A machine-learned model estimated all of the following values to approximate the stated functional; they are not calculations or measurements. Some random noise has been added.

Method: ML-hybrid DFT (HSE06); property: binding energy (positive if they attract) (between neutral defects); structure: the Nb_Si-Mn_i complex in Si (silicon); value: 1.0 eV.
Within ML-DFT (r2SCAN), the work of separation (relaxed, with the impurity staying on whichever surface gives the lower energy) for Pt(001)/LiNbO₃(11-20) with 6.1 atoms of Zr per square nanometre between film and substrate (remark: not checked against measurements) comes to about 1.4 J/m^2.
This section concerns the In-on-Si substitution at the interface that Si(111) forms with Mo (remark: an idealized interface), whose segregation energy (best interface site versus semiconductor bulk, negative values favour pile-up) in ML-DFT (r2SCAN) is -1.2 eV.
Estimated solute segregation energy (energy with the dopant at its preferred interface site less that with it in the semiconductor) for an interface between YPt₂ (relaxed from COD 2310882) and Si(001) containing interstitial Cl (remark: an idealized interface) (ML-DFT (r2SCAN)): -2.60 eV.
When Se on a lattice site adjacent to As on a lattice site in α-Ge is treated with ML-hybrid DFT (HSE06), the binding energy Eb (energy cost of separating the pair) for neutral defects is 1.0 eV.
For C at an interstitial site at the plane of contact between Pt₂Si (ThH2 type) and Si(111) (remark: an idealized interface), ML-DFT (r2SCAN) gives the dopant segregation energy (best interface site relative to the semiconductor interior, negative if the interface is preferred) as -0.36 eV.
For reference, the ML-hybrid DFT (HSE06) binding energy (positive if they attract) (between neutral defects) for the Cr_Zn–Ti_i center in cubic zinc telluride (ZnTe) (F-43m, no. 216) is 2.2 eV.
Using ML-hybrid DFT (HSE06), we find that the interstitial binding energy (relative to the existing neutral cluster and a distant neutral interstitial, positive if bound) for the PV complex in silicon-I after capturing the Nb_i defect is 3.2 eV.
